Surrogate-model predictions

δ-Ni2Si(101)/zircon-type NbBO4(110) interface by ML-r2SCAN+rVV10 (remark: this method failed a lab check: work of separation) -> work of separation 1.51 J/m²
I4/mcm CuAl2(110) on Imm2 Cu2GeTe3(010) by ML-r2SCAN+rVV10 -> work of separation 1.05 J/m²
hexagonal CuS(0001)/rhombohedral RbNdS2(0001) interface by ML-r2SCAN+rVV10 (remark: this method failed a lab check: work of separation) -> work of separation 0.41 J/m²
tetragonal Ti5Si4(001)/cubic FeRh(100) interface by ML-r2SCAN+rVV10 -> work of separation 4.33 J/m²